Surrogate-model predictions

crystal  symmetry  case  functional  remark  result
monoclinic ordered Hf$_{0.5}$Zr$_{0.5}$O$_2$  Pc  ($\mathrm{Sc_{Hf}}$–$\mathrm{Sc_{Zr}}$) defect complex, ordered mixed crystal  ML-estimated DFT-HSE06  -  association energy (positive means attraction) for E$_F$ at the CBM -0.12 eV
wurtzite GaN  -  ($\mathrm{Na_{Ga}}$–$\mathrm{K_{i}}$) defect complex  ML-estimated DFT-HSE06  shallow levels aren't counted  charge-state transition level (+/0) referenced to the VBM 0.24 eV